| Formula | Theory | Interfacial energy per unit area (γ_int) [J/m²] |
|---|---|---|
| film of AuGa on InGaP2(001) | ML-r²SCAN | 0.63 |
| film of ScIn3 on O-terminated diamond(001) | ML-r²SCAN | -4.42 |